Machine-learning estimates, not calculations

Fd-3m LiGa(111) on R-3m RbNdS2(10-11) was studied in surrogate r2SCAN+rVV10 (remark: this method failed a lab check: work of separation), where its work of separation equals 0.6 J/m².